Estimated by a model fitted to DFT

Calculations on the orthorhombic PtSi (100)/cubic Mo3Ga (111) interface with ML-r2SCAN+rVV10 yield a work of interfacial separation of 4.53 J m-2.

With ML-r2SCAN+rVV10, we obtain for the cubic Nb3Ge (111)/hexagonal Mg (10-10) interface a work of interfacial separation of 2.19 J m-2.

Calculations on TiN (001) bonded to α-silicon nitride-structured Si3N4 (10−10) with ML-r2SCAN+rVV10 (remark: this method failed its lab check) yield a work of separation (WoS) of 1.67 J m-2.

With ML-r2SCAN+rVV10, we obtain for the cubic Cs2PbCl6 (110)/orthorhombic Ca2Si (011) interface a work of interfacial separation of 2.04 J m-2.